Estimates for ideal, clean interfaces

| Crystal | Method | Remark | Result |
|---|---|---|---|
| Cmce BaB2Se6 (001) on a Fm-3m Rb2S (110) substrate | ML-predicted r²SCAN+rVV10 | - | interface separation energy 0.33 J m⁻² |
| P63/mmc Co (10-10) on a R-3m MgAl2Se4 (0001) substrate | ML-predicted r²SCAN+rVV10 | this method failed a lab check: work of separation | interface separation energy 0.51 J m⁻² |
| I4/mmm Rb2CaH4 (001) on an I222 Ag2BaSnS4 (001) substrate | ML-predicted r²SCAN+rVV10 | - | interface separation energy 0.31 J m⁻² |
| P-6m2 ZrTe(10-11) on Pnma NiGe(101) | ML-predicted r²SCAN+rVV10 | - | interface separation energy 2.57 J m⁻² |
| I4/mmm VNi3 (112) on a R-3c AlF3 (10-11) substrate | ML-predicted r²SCAN+rVV10 | this method failed a lab check: work of separation | interface separation energy 1.03 J m⁻² |
| P42/mnm RuO2 (100) on a Pm-3m NbO (100) substrate | ML-predicted r²SCAN+rVV10 | - | interface separation energy 4.65 J m⁻² |
| I4/mcm Mo2B (211) on a P63/mmc Mo2GaC (10-12) substrate | ML-predicted r²SCAN+rVV10 | - | interface separation energy 3.92 J m⁻² |
| Fd-3m LaPt2 (111) on an Im-3m Nb (111) substrate | ML-predicted r²SCAN+rVV10 | - | interface separation energy 3.02 J m⁻² |
| Pm-3m TiIr3(111) on P42/mnm MoO2(101) | ML-predicted r²SCAN+rVV10 | - | interface separation energy 3.45 J m⁻² |
| Pm-3n Nb3Sn(110) on R-3c NdAlO3(11-20) | ML-predicted r²SCAN+rVV10 | this method failed a lab check: work of separation | interface separation energy 2.37 J m⁻² |
| MnP-structured PtSi (011)–Pt (111) interface | ML-predicted r²SCAN+rVV10 | this method has passed no lab check, and failed one on pairs that react | work of interfacial separation per unit area 3.56 J m⁻² |
| P-6m2 MoP (10-10) on a Fd-3m Bi2Ru2O7 (100) substrate | ML-predicted r²SCAN+rVV10 | - | interface separation energy 1.31 J m⁻² |
| Fm-3m Co2MnGe (111) on a Pnnm InS (010) substrate | ML-predicted r²SCAN+rVV10 | this method failed a lab check: work of separation | interface separation energy 2.5 J m⁻² |
| Pnma CsPbBr3 (010) on a P4/nmm LaCuOSe (100) substrate | ML-predicted r²SCAN+rVV10 | - | interface separation energy 0.67 J m⁻² |
| Fm-3m Co (100) on a Pnma Co2Si (001) substrate | ML-predicted r²SCAN+rVV10 | - | interface separation energy 4.4 J m⁻² |
| P6/mmm TiB2 (10-12) on a Fd-3m LaMg2 (110) substrate | ML-predicted r²SCAN+rVV10 | - | interface separation energy 3.19 J m⁻² |
| F-43m InP(110) on Fm-3m Xe(100) | ML-predicted r²SCAN+rVV10 | - | interface separation energy 0.14 J m⁻² |
| Cmcm Hf3AlN (001) on a P3121 BeF2 (10-11) substrate | ML-predicted r²SCAN+rVV10 | this method failed a lab check: work of separation | interface separation energy 1.14 J m⁻² |
| P63/mmc Hf (0001) on an I-4 Cu2ZnSnS4 (100) substrate | ML-predicted r²SCAN+rVV10 | this method failed a lab check: work of separation | interface separation energy 2.99 J m⁻² |
| Fm-3m ScSe (100) on a P63/mmc V2AlC (0001) substrate | ML-predicted r²SCAN+rVV10 | - | interface separation energy 2.47 J m⁻² |
| P-6m2 ZrTe (10-10) on an I-42m Cu2CdSnS4 (001) substrate | ML-predicted r²SCAN+rVV10 | this method failed a lab check: work of separation | interface separation energy 0.53 J m⁻² |
| P-3m1 TiTe2(0001) on Pnma MoO3(100) | ML-predicted r²SCAN+rVV10 | this method failed a lab check: work of separation | interface separation energy 0.22 J m⁻² |
| lithium metasilicate-structured Li2SiO3 (100)–Ag (111) interface | ML-predicted r²SCAN+rVV10 | this method failed a lab check: a work of adhesion's change between two substrates | work of interfacial separation per unit area 0.41 J m⁻² |
| P-3m1 CaMg2Bi2 (0001) on a Pnma MoO3 (100) substrate | ML-predicted r²SCAN+rVV10 | - | interface separation energy 1.18 J m⁻² |
| I4mm BaSrTi2O6 (100) [perovskite (110)] on a P63/mmc LiO (11-20) substrate | ML-predicted r²SCAN+rVV10 | - | interface separation energy 1.94 J m⁻² |
| P6/mmm ScB2(11-20) on Fm-3m Ag(110) | ML-predicted r²SCAN+rVV10 | - | interface separation energy 2.23 J m⁻² |
| R-3m PdCoO2 (01-15) on a P-421m BaS3 (100) substrate | ML-predicted r²SCAN+rVV10 | this method failed a lab check: work of separation | interface separation energy 1.5 J m⁻² |
| Im-3m Fe (111) on a Pnma SrGd2O4 (100) substrate | ML-predicted r²SCAN+rVV10 | this method failed a lab check: work of separation | interface separation energy 1.04 J m⁻² |
| P21/m Ta2Se3 (10-1) on a P-62m Pt2Ge (10-10) substrate | ML-predicted r²SCAN+rVV10 | - | interface separation energy 1.03 J m⁻² |
| Fd-3m LaMg2(100) on P-6m2 MoP(10-10) | ML-predicted r²SCAN+rVV10 | - | interface separation energy 2.94 J m⁻² |
| R-3m CuGaO2 (01-12) on a F-43m GaSb (110) substrate | ML-predicted r²SCAN+rVV10 | - | interface separation energy 0.68 J m⁻² |
| Ag(001) on TiSi(110) (FeB structure) | ML-predicted r²SCAN+rVV10 | this method has passed no lab check, and failed one on pairs that react | work of interfacial separation per unit area 2 J m⁻² |